Estimated by a model fitted to DFT

* β-trisilicon tetranitride, sodium–carbon complex (Na(Si)–C(Si)): estimated HSE06 hybrid DFT binding energy of the complex for Fermi level at the conduction band minimum (positive = bound) -1.79 eV
* bixbyite In2O3 (Ia-3), Hf on In's site next to interstitial N: surrogate HSE06 hybrid DFT binding energy of the complex for Hf(In)^+1 + N(i)^0 ⇌ (Hf(In)-N(i))^+1 (positive = bound) 0.39 eV
* ferroelectric orthorhombic hafnium dioxide, beryllium–selenium complex (Be(i)–Se(O)): ML-predicted HSE06 hybrid DFT binding energy of the complex for neutral pair from neutral constituents (positive = bound) 0.45 eV
* bixbyite yttrium(III) oxide, beryllium–beryllium complex (Be(Y)–Be(Y)): ML-HSE06 hybrid DFT binding energy of the complex for neutral pair from neutral constituents (positive = bound) 1.32 eV
* wurtzite beryllia (P63mc), yttrium–copper complex (Y(Be)–Cu(Be)): estimated HSE06 hybrid DFT binding energy of the complex for Fermi level at the valence band maximum (positive = bound) -0.16 eV
* diamond cubic elemental silicon (Fd-3m), sulfur–cobalt complex (S(Si)–Co(Si)): ML-HSE06 hybrid DFT binding energy of the complex for Co(Si)^0 + S(Si)^+1 ⇌ (Co(Si)-S(Si))^+1 (positive = bound) 1.58 eV
* CuAu-type In0.5Ga0.5As, iron–molybdenum complex (Fe(i)–Mo(In)), chemically ordered alloy: surrogate HSE06 hybrid DFT binding energy of the complex for Fermi level at the conduction band minimum (positive = bound) 0.35 eV
* baddeleyite (zirconium oxide), silver–silver complex (Ag(Zr)–Ag(Zr)): ML-estimated HSE06 hybrid DFT binding energy of the complex for Ag(Zr)^-3 + Ag(Zr)^-2 ⇌ (Ag(Zr)-Ag(Zr))^-5 (positive = bound) -0.5 eV